Estimated by a model fitted to DFT

We ran ML-estimated HSE06 on interstitial manganese complexed with an oxygen vacancy in baddeleyite-type hafnium oxide and found that its association energy for (V_O–Mn_i)⁻ from V_O⁰ + Mn_i⁻ (positive = bound) is 1.07 eV. When a substitutional sulfur impurity at the silicon site complexed with a substitutional barium impurity at the silicon site in 4H-silicon carbide is calculated with ML-estimated HSE06, the association energy for (Ba_Si–S_Si)⁰ from Ba_Si²⁻ + S_Si²⁺ (positive = bound) is 2.32 eV.